Neural-network predictions (not first-principles results).

Crystal & Symmetry & System & Functional & Remark & Result \\
\hline
tetragonal Zr4MoIr3 & I4/mmm & - & ML-r²SCAN & - & bulk modulus 197 GPa \\
Ca9Ti4N & I4/m & - & ML-r²SCAN & - & shear modulus G 15 GPa \\
Bi2Cu2O5 & Pbcn & (010) surface, from the bulk band edges & ML-r²SCAN & - & ionization potential 4.8 eV \\
amorphous Hf21.3Sr5.8Al4.7Ti4.3O64 & - & - & ML-r2SCAN with HSE06's shift & a learned potential made the glass; this method failed a lab check & predicted Tauc bandgap E_g 4.5 eV \\